TlMnBr3 [Pnma]
functional: ML-r2SCAN+U+rVV10
me*: 0.87 m_0

LaSI [P3m1]
functional: ML-r2SCAN+rVV10
me*: 1.74 m_0

ZnFeCuGeS4 [P-42m]
functional: ML-r2SCAN
me*: 3.1 m_0

rubidium nickel fluoride Rb6NiF8 [R-3m]
functional: ML-r2SCAN+U
me*: 5.0 m_0

Ti2Pt2GaSb [C2]
functional: ML-r2SCAN
me*: 1.12 m_0

BaSn(PO4)2 [P-3]
functional: ML-r2SCAN
me*: 0.71 m_0

rubidium terbium selenide RbTbSe2 [C222]
functional: ML-r2SCAN+rVV10
me*: 0.51 m_0

Ba9Sr2CaTe4Se8 [Cmmm]
functional: ML-r2SCAN+rVV10
me*: 0.46 m_0

RbMoSbO6 [P4_1]
functional: ML-r2SCAN
me*: 2.61 m_0

SiAs2Se7 [P2/c]
functional: ML-r2SCAN+rVV10
me*: 0.91 m_0

calcium yttrium oxide CaY2O4 [Pnma]
functional: ML-r2SCAN
me*: 0.86 m_0

Ba2TlHgPdBr9 [Pc]
functional: ML-r2SCAN+rVV10
me*: 3.1 m_0

GaBiAs2O8 [P6_322]
functional: ML-r2SCAN
me*: 0.62 m_0

SrCdFe2Sn4O12 [P-1]
functional: ML-r2SCAN+U
me*: 0.29 m_0

NiFeAs4O8 [P-4b2]
functional: ML-r2SCAN+U
me*: 1.55 m_0

C11H17ClO3Pd [P-1]
functional: ML-r2SCAN+rVV10
me*: 12.0 m_0